ML-r²SCAN with HSE06 band edges predicts that YPd3 on Si(110), with segregated La (remark: this method failed a lab check) has an electron barrier of 0.6 eV.
ML-r²SCAN with HSE06 band edges gives the diamond (001)–RhPb2 interface (remark: this method failed a lab check) an electron barrier of 4.4 eV.
ML-r²SCAN with HSE06 band edges gives the Si (111)–GdB6 interface, with segregated C (remark: this method failed a lab check; 4f levels left out) an electron barrier of 0.5 eV.
ML-r²SCAN with HSE06 band edges predicts that the β-Ga2O3 (001)–Nb3Au interface (remark: this method failed a lab check) has an electron barrier of 0.0 eV.
ML-r²SCAN with HSE06 band edges predicts that the InP (110)–Hf2Au interface (remark: this method failed a lab check) has an electron barrier of 0.2 eV.
ML-r²SCAN with HSE06 band edges predicts that the AlN (000-1)–LuSi interface (remark: this method failed a lab check) has an electron barrier of 2.6 eV.
ML-r²SCAN with HSE06 band edges gives Na on 3C-SiC(001) (remark: this method failed a lab check) an electron barrier of 0.7 eV.
ML-r²SCAN with HSE06 band edges gives the GaN (0001)–YRh interface (remark: this method failed a lab check) an electron barrier of 0.8 eV.
ML-r²SCAN with HSE06 band edges predicts that the ZnO (0001)–Mo3Ge interface (remark: this method failed a lab check) has an electron barrier of -0.2 eV.
ML-r²SCAN with HSE06 band edges gives the 3C-SiC (001)–CoSb interface (remark: this method failed a lab check) an electron barrier of 0.5 eV.
ML-r²SCAN with HSE06 band edges predicts that Zr2Cu on AlGaN2(10-10) (remark: this method failed a lab check) has an electron barrier of 1.5 eV.
ML-r²SCAN with HSE06 band edges predicts that the GaSb (001)–ScRh interface (remark: this method failed a lab check) has an electron barrier of 0.3 eV.
ML-r²SCAN with HSE06 band edges predicts that the ZnO (000-1)–ZrPd3 interface (remark: this method failed a lab check) has an electron barrier of 0.4 eV.
ML-r²SCAN with HSE06 band edges gives ErAu2 on GaN(000-1) (remark: this method failed a lab check; 4f levels left out) an electron barrier of 0.9 eV.
ML-r²SCAN with HSE06 band edges gives the 4H-SiC (0001)–CuAl interface (remark: this method failed a lab check) an electron barrier of 1.4 eV.
ML-r²SCAN with HSE06 band edges predicts that Sc3RuC4 on Si(111) (remark: this method failed a lab check) has an electron barrier of 0.3 eV.